Cu2PoO4 [Fddd], V_Cu
functional: ML-r2SCAN with HSE06 band edges
remark: further charges may be stable
acceptor ionization energy (0/1−): 0.8 eV

AlSi3 [P-4m2], (110) face
functional: ML-r2SCAN meta-GGA
surface formation energy: 1.1 J m-2